Surrogate-model predictions

ML-r2SCAN+rVV10 gives a TlF(100) (Pbcm)/CaTiO₃(001) (Pnma) junction an interfacial work of separation of 0.35 J m⁻².

ML-r2SCAN+rVV10 predicts that a Nb₃B₂(110) (P4/mbm)/In₄Te₃(010) (Pnnm) junction (remark: this method failed a lab check: work of separation) has an interfacial work of separation of 1.82 J m⁻².

ML-r2SCAN+rVV10 gives an Ir(111) (Fm-3m)/Mg₃P₂O₈(011) (P2₁/c) junction (remark: this method failed a lab check: work of separation) an interfacial work of separation of 0.66 J m⁻².

ML-r2SCAN+rVV10 predicts that P-6m2 TaN(11-20) on Pnma NiSi(001) has an interfacial work of separation of 3.93 J m⁻².

ML-r2SCAN+rVV10 predicts that P63/mcm Zr5Al3C(10-10) on Pm-3m ZrRu(110) has an interfacial work of separation of 4.26 J m⁻².

ML-r2SCAN+rVV10 gives a film of Cu(001) on fluorite-type BaF₂(111) (remark: this method failed a lab check: a work of adhesion's change between two substrates) an interfacial work of separation of 0.52 J m⁻².

ML-r2SCAN+rVV10 gives a Tb₂O₂Te(101) (I4/mmm)/CaUO₄(01-12) (R-3m) junction an interfacial work of separation of 1.24 J m⁻².

ML-r2SCAN+rVV10 predicts that a Na(100) (Im-3m)/BiCuS₂(001) (Pnma) junction (remark: this method failed a lab check: work of separation) has an interfacial work of separation of 1.06 J m⁻².